Rough figures, taken from calculations and perturbed at random.

In this work, the valence offset (film less substrate) for Lu<sub>2</sub>O<sub>3</sub>(110) [Ia-3]/Gd<sub>2</sub>O<sub>3</sub>(110) [Ia-3] (remark: 4f levels left out) at the approximate r²SCAN+rVV10 with HSE06 band edges level is about -0.46 eV.
Going by approximate r²SCAN+rVV10 with HSE06 band edges, the valence offset (film less substrate) for LaCuO<sub>2</sub>(01-12) [R-3m]/ScCl<sub>3</sub>(0001) [R-3] should be 2.82 eV.
Within approximate r²SCAN+rVV10 with HSE06 band edges, the valence offset (film less substrate) for R-3c Ga2O3(0001) on P-3m1 HfS2(0001) comes to 0.44 eV.
For ScAlN<sub>2</sub>(110) [Pmc2<sub>1</sub>] [wurtzite (10-10)]/RbLaO<sub>2</sub>(0001) [R-3m], the valence offset (film less substrate) expected from approximate r²SCAN+rVV10 with HSE06 band edges is about -2.10 eV.
Approximate r²SCAN+rVV10 with HSE06 band edges | Rh<sub>2</sub>S<sub>3</sub>(100) [Pbcn]/ThOTe(001) [P4/nmm] | valence offset (film less substrate) | 0.0 eV
The valence offset (film less substrate) that approximate r²SCAN+rVV10 with HSE06 band edges assigns to Al<sub>5</sub>C<sub>3</sub>N(0001) [P6<sub>3</sub>/mmc]/Ge(100) [Fd-3m] is about -1.91 eV.
Applied to I4/mmm Sr4P2O(001) on P3121 GeO2(10-11), approximate r²SCAN+rVV10 with HSE06 band edges gives the valence offset (film less substrate) as 4.0 eV.
This section concerns TeO<sub>2</sub>(101) [P4<sub>1</sub>2<sub>1</sub>2]/TbPO<sub>4</sub>(110) [I4<sub>1</sub>/amd] (remark: 4f levels left out), whose valence offset (film less substrate) in approximate r²SCAN+rVV10 with HSE06 band edges is 1.93 eV.
